# Estimates from a network trained on simulations for materials that may not exist

Formula; Functional; Remark; Young's modulus [GPa]
amorphous P84As16 oxide; ML-r2SCAN+rVV10; a learned potential made the glass; 54
amorphous titanium-zirconium-oxygen-hydrogen (74 at.% Ti, 13 at.% Zr, 4 at.% O and 9 at.% H, density 2.135 g/cm³); ML-r2SCAN+rVV10; a learned potential made the glass; 93
amorphous nickel-silicon-nitrogen (45 at.% Ni, 29 at.% Si and 26 at.% N); ML-r2SCAN meta-GGA; "a learned potential made the glass; the modulus is about 15% above a fully relaxed glass's"; 152
a-Si₂₂.₇Y₇.₈B₅O₆₄.₅; ML-r2SCAN+rVV10; a learned potential made the glass; 68
amorphous Sn72Hf28 oxide; ML-r2SCAN+rVV10; a learned potential made the glass; 134
copper-niobium-silicon amorphous alloy (78 at.% Cu, 10 at.% Nb and 12 at.% Si); ML-r2SCAN meta-GGA; "a learned potential made the glass; the modulus is about 15% above a fully relaxed glass's"; 105
a-Bi₂₇.₇Ti₁₀.₂O₆₂; ML-r2SCAN+rVV10; a learned potential made the glass; 57
a-Hf₁₅.₇Ti₁₁.₃Zr₆.₃O₆₆.₇; ML-r2SCAN+rVV10; a learned potential made the glass; 138